Estimated by a model fitted to DFT

formula, method, remark, result
cubic ScSe(100) covered by cubic LaRh2(100), estimated r2SCAN+rVV10, -, separation work 2.1 J/m^2
tetragonal MgSiAs2(101) covered by D022 NbGa3(001), estimated r2SCAN+rVV10, this method failed a lab check: work of separation, separation work 1.71 J/m^2
cubic Rb2TeCl6(100) covered by CaFe2O4-type SrY2O4(001), estimated r2SCAN+rVV10, -, separation work 0.42 J/m^2
Fm-3m Co2FeAl(100) on Fd-3m C(100), estimated r2SCAN+rVV10, this method failed a lab check: work of separation, separation work 5.8 J/m^2
hexagonal Ru(0001) covered by cubic Mo3Ga(110), estimated r2SCAN+rVV10, -, separation work 5.11 J/m^2
orthorhombic Bi2GeO5(110) covered by pyrite-type CuS2(100), estimated r2SCAN+rVV10, this method failed a lab check: work of separation, separation work 0.32 J/m^2
tetragonal CdGeAs2(110) covered by hexagonal Cr2AlC(10-10), estimated r2SCAN+rVV10, this method failed a lab check: work of separation, separation work 1.28 J/m^2
trigonal ZrSe2(0001) covered by hexagonal WC(11-20), estimated r2SCAN+rVV10, this method failed a lab check: work of separation, separation work 1.07 J/m^2
monoclinic ScNbO4(11-1) covered by tetragonal NbAs(001), estimated r2SCAN+rVV10, this method failed a lab check: work of separation, separation work 2.63 J/m^2
ilmenite-type CaSnO3(0001) covered by cubic Pd3Sn(111), estimated r2SCAN+rVV10, this method failed a lab check: work of separation, separation work 0.75 J/m^2
rhombohedral RbErS2(0001) covered by rock-salt ErAs(100), estimated r2SCAN+rVV10, this method failed a lab check: work of separation, separation work 0.22 J/m^2
monoclinic CuAl(11-2) covered by hexagonal Hf(0001), estimated r2SCAN+rVV10, -, separation work 3.56 J/m^2
trigonal Sc2C(0001) covered by B2 ErMg(110), estimated r2SCAN+rVV10, -, separation work 2.17 J/m^2
cubic CdS(111)A covered by tetragonal Nb4N5(100), estimated r2SCAN+rVV10, this method failed a lab check: work of separation, separation work 1.52 J/m^2
Fm-3m NdSb(100) on I-42d AgAlTe2(110), estimated r2SCAN+rVV10, this method failed a lab check: work of separation, separation work 0.65 J/m^2
CuZn(110)/IrO2(100), estimated r2SCAN+rVV10, "this method has passed no lab check, and failed one on pairs that react", ideal work of separation (W_sep) 2.7 J/m^2
I41md NbP(001) on Fm-3m MnSe(100), estimated r2SCAN+rVV10, this method failed a lab check: work of separation, separation work 2.24 J/m^2
tetragonal BAsO4(100) covered by cubic NiMnSb(111), estimated r2SCAN+rVV10, this method failed a lab check: work of separation, separation work 1.81 J/m^2
NiAl(110)/ZnTiO3(10−14), estimated r2SCAN+rVV10, this method failed a lab check: a work of adhesion's change between two substrates, ideal work of separation (W_sep) 1.71 J/m^2
B2 TbMg(100) covered by cubic YIr2(100), estimated r2SCAN+rVV10, -, separation work 3.94 J/m^2
trigonal SrMg2N2(0001) covered by loellingite FeAs2(101), estimated r2SCAN+rVV10, -, separation work 1.28 J/m^2
cubic ZrRu(110) covered by cubic Ca(110), estimated r2SCAN+rVV10, -, separation work 2.02 J/m^2
cubic KZnF3(100) covered by tetragonal TiAl(101), estimated r2SCAN+rVV10, this method failed a lab check: work of separation, separation work 1.62 J/m^2
Immm Rb2PtS2(001) on R3m GeTe(11-20), estimated r2SCAN+rVV10, -, separation work 0.37 J/m^2
tetragonal ThOTe(001) covered by cubic ZrRu(110), estimated r2SCAN+rVV10, this method failed a lab check: work of separation, separation work 1.39 J/m^2
trigonal MgAl2C2(0001) covered by cubic Ba3SnO(100), estimated r2SCAN+rVV10, this method failed a lab check: work of separation, separation work 0.93 J/m^2
orthorhombic Ta5B6(010) covered by rhombohedral Ti2O3(11-20), estimated r2SCAN+rVV10, -, separation work 2.73 J/m^2
bcc Li(100) covered by cubic Sc3InN(110), estimated r2SCAN+rVV10, -, separation work 1.55 J/m^2
P4/mmm NbIr(110) on I-4 ZnIn2Se4(100), estimated r2SCAN+rVV10, this method failed a lab check: work of separation, separation work 1.98 J/m^2
cubic RuSi(100) covered by bcc W(100), estimated r2SCAN+rVV10, this method failed a lab check: work of separation, separation work 4.93 J/m^2
CrB-type TaB(010) covered by orthorhombic V6Si5(011), estimated r2SCAN+rVV10, -, separation work 4.75 J/m^2
Pm-3m ErMg(110) on P4/nmm Ba2OTe(001), estimated r2SCAN+rVV10, this method failed a lab check: work of separation, separation work 0.57 J/m^2